{"formula": "NbMnRuRh", "sg": "F-43m", "xc": "ML-DFT-r2SCAN", "root-mean-square Fermi velocity [×10⁵ m/s]": 4.89}